{"compound": "amorphous Ba24.3Ta13.3Zr1.6O60.8", "method": "ML-r2SCAN+rVV10", "remark": "a learned potential made the glass", "Young's modulus [GPa]": 48.9}
{"compound": "amorphous Al54Sc23Nb23 oxide", "method": "ML-r2SCAN+rVV10", "remark": "a learned potential made the glass", "Young's modulus [GPa]": 130}
{"compound": "amorphous germanium-silicon-sulfur (23 at.% Ge, 28 at.% Si and 49 at.% S)", "method": "ML-r2SCAN+rVV10", "remark": "a learned potential made the glass", "Young's modulus [GPa]": 27.3}
{"compound": "amorphous tantalum-cobalt-phosphorus-carbon (53 at.% Ta, 28 at.% Co, 8 at.% P and 11 at.% C)", "method": "ML-r²SCAN", "remark": "a learned potential made the glass; the modulus is about 15% above a fully relaxed glass's", "Young's modulus [GPa]": 185}
{"compound": "amorphous indium-arsenic-tellurium (29 at.% In, 32 at.% As and 39 at.% Te)", "method": "ML-r2SCAN+rVV10", "remark": "a learned potential made the glass", "Young's modulus [GPa]": 29.0}
{"compound": "amorphous Zn25.5Ge10.5Si5.9O58.2", "method": "ML-r2SCAN+rVV10", "remark": "a learned potential made the glass", "Young's modulus [GPa]": 81}
{"compound": "amorphous (Si0.95Hf0.05)O2", "method": "ML-r2SCAN+rVV10", "remark": "a learned potential made the glass", "Young's modulus [GPa]": 69}
{"compound": "amorphous cobalt-silicon-boron (41 at.% Co, 34 at.% Si and 25 at.% B)", "method": "ML-r²SCAN", "remark": "a learned potential made the glass; the modulus is about 15% above a fully relaxed glass's", "Young's modulus [GPa]": 191}
{"compound": "amorphous Ge24P42Te34", "method": "ML-r2SCAN+rVV10", "remark": "a learned potential made the glass", "Young's modulus [GPa]": 28.3}
{"compound": "amorphous Te13Pb9.8Nb8.8Si3.5O64.9", "method": "ML-r2SCAN+rVV10", "remark": "a learned potential made the glass", "Young's modulus [GPa]": 43.1}
{"compound": "amorphous Ca60Zn40 oxide", "method": "ML-r2SCAN+rVV10", "remark": "a learned potential made the glass", "Young's modulus [GPa]": 74}
{"compound": "amorphous Al28.5B4.7Si4.3Ca2O60.5", "method": "ML-r2SCAN+rVV10", "remark": "a learned potential made the glass", "Young's modulus [GPa]": 123}
{"compound": "amorphous Al17Si13.8P4.6O64.6", "method": "ML-r2SCAN+rVV10", "remark": "a learned potential made the glass", "Young's modulus [GPa]": 83}
{"compound": "amorphous Si19.7In12.2Zn5.2O62.9", "method": "ML-r2SCAN+rVV10", "remark": "a learned potential made the glass", "Young's modulus [GPa]": 80}
{"compound": "amorphous aluminum-calcium-titanium (44 at.% Al, 35 at.% Ca and 21 at.% Ti)", "method": "ML-r²SCAN", "remark": "a learned potential made the glass; the modulus is about 15% above a fully relaxed glass's", "Young's modulus [GPa]": 49.4}
{"compound": "amorphous Si92Ca8 oxynitride with 63% N", "method": "ML-r2SCAN+rVV10", "remark": "a learned potential made the glass", "Young's modulus [GPa]": 174}